Estimated by a model fitted to DFT

| Compound | Theory | Remark | Interface separation energy [J m-2] |
|---|---|---|---|
| Co₂MnGe(100) [Fm3̄m]/Sr₂ZnN₂(001) [I4/mmm] | estimated r2SCAN+rVV10 | this method failed a lab check: work of separation | 2.37 |